# ML estimates for known or invented materials (not simulated directly)

Q: What does ML-r2SCAN+rVV10 give for bilayer Cr$_2$SbTe$_2$ (remark: this method failed a lab check)?
A: The work of separation is 0.397 J m-2.

Task: estimate the ML-r2SCAN+rVV10 result for bilayer TlNH$_3$F$_3$ (remark: this method failed a lab check).
Answer: work of separation 0.520 J m-2

Task: estimate the ML-r2SCAN+rVV10 result for bilayer NaTa$_2$S$_4$ (remark: this method failed a lab check).
Answer: work of separation 0.377 J m-2

Task: estimate the ML-r2SCAN+rVV10 result for bilayer CrS (remark: this method failed a lab check).
Answer: work of separation 0.407 J m-2

Task: estimate the ML-r2SCAN+rVV10 result for bilayer GaPtTe (remark: this method failed a lab check).
Answer: work of separation 0.425 J m-2

Task: estimate the ML-r2SCAN+rVV10 result for bilayer TiNbSe4 (remark: this method failed a lab check).
Answer: work of separation 0.356 J m-2

Task: estimate the ML-r2SCAN+rVV10 result for bilayer GeSb$_2$Se$_4$ (remark: this method failed a lab check).
Answer: work of separation 0.322 J m-2

Task: estimate the ML-r2SCAN+rVV10 result for bilayer PdS$_2$ (remark: this method failed a lab check).
Answer: work of separation 0.400 J m-2

Task: estimate the ML-r2SCAN+rVV10 result for bilayer MgNSe$_3$ (remark: this method failed a lab check).
Answer: work of separation 0.236 J m-2

Task: estimate the ML-r2SCAN+rVV10 result for bilayer La$_2$GeI$_2$ (remark: this method failed a lab check).
Answer: work of separation 0.197 J m-2

Task: estimate the ML-r2SCAN+rVV10 result for bilayer TaCoTe4 (remark: this method failed a lab check).
Answer: work of separation 0.357 J m-2

Q: What does ML-r2SCAN+rVV10 give for bilayer Ag$_2$BrF(H$_2$O) (remark: this method failed a lab check)?
A: The work of separation is 0.571 J m-2.

Q: What does ML-r2SCAN+rVV10 give for bilayer Pb$_3$As$_2$Te$_6$ (remark: this method failed a lab check)?
A: The work of separation is 0.349 J m-2.

Task: estimate the ML-r2SCAN+rVV10 result for bilayer InBr$_3$ (remark: this method failed a lab check).
Answer: work of separation 0.176 J m-2

Task: estimate the ML-r2SCAN+rVV10 result for bilayer BiTeO4(OH) (remark: this method failed a lab check).
Answer: work of separation 0.431 J m-2

Task: estimate the ML-r2SCAN+rVV10 result for bilayer NbPSe (remark: this method failed a lab check).
Answer: work of separation 0.410 J m-2

Q: What does ML-r2SCAN+rVV10 give for bilayer Ta$_2$CuSe$_4$ (remark: this method failed a lab check)?
A: The work of separation is 0.390 J m-2.

Task: estimate the ML-r2SCAN+rVV10 result for bilayer ThNCl (remark: this method failed a lab check).
Answer: work of separation 0.422 J m-2

Task: estimate the ML-r2SCAN+rVV10 result for bilayer SnI4O12 (remark: this method failed a lab check).
Answer: work of separation 0.732 J m-2

Q: What does ML-r2SCAN+rVV10 give for bilayer KC$_2$H$_3$O$_3$ (remark: this method failed a lab check)?
A: The work of separation is 0.223 J m-2.

Q: What does ML-r2SCAN+rVV10 give for bilayer LiPH$_2$O$_2$ (remark: this method failed a lab check)?
A: The work of separation is 0.153 J m-2.

Q: What does ML-r2SCAN+rVV10 give for bilayer HfPdO$_2$F$_4$ (remark: this method failed a lab check)?
A: The work of separation is 0.388 J m-2.

Q: What does ML-r2SCAN+rVV10 give for bilayer Ti2AsCl2 (remark: this method failed a lab check)?
A: The work of separation is 0.263 J m-2.

Task: estimate the ML-r2SCAN+rVV10 result for bilayer BiSe$_3$ (remark: this method failed a lab check).
Answer: work of separation 0.335 J m-2